Output of a DFT surrogate for known or invented materials (not first-principles results)

crystal; symmetry; method; direct absorption edge (α = 10 μm⁻¹) [eV]
C₆H₅NO₄S; No. 14; ML-r2SCAN shifted to the HSE06 gap; 3.96
Mn2VBr6; C2/m; ML-r2SCAN+U+rVV10 shifted to the HSE06 gap; 5.20
Rb₂CdCl₃F; No. 71; ML-r2SCAN shifted to the HSE06 gap with spin–orbit coupling; 5.91
BaSnVBr₆; No. 149; ML-r2SCAN+U+rVV10 shifted to the HSE06 gap; 4.13
K3RbPt2O6; C2/m; ML-r2SCAN shifted to the HSE06 gap; 3.52
KVSeCl₄; No. 5; ML-r2SCAN+rVV10 shifted to the HSE06 gap; 1.99
ScInMoO6; Pbcn; ML-r2SCAN shifted to the HSE06 gap; 4.07
AgCuLiF₆; No. 163; ML-r2SCAN+U shifted to the HSE06 gap; 1.76
CaSm2FeS5; I4/mcm; ML-r2SCAN shifted to the HSE06 gap; 1.27
Li₂YBiSe₄; No. 10; ML-r2SCAN+rVV10 shifted to the HSE06 gap; 3.07
Mg₂CdTeO₆; No. 146; ML-r2SCAN+U shifted to the HSE06 gap; 4.87
Cs2TiTe3; Cmcm; ML-r2SCAN+rVV10 shifted to the HSE06 gap; 1.51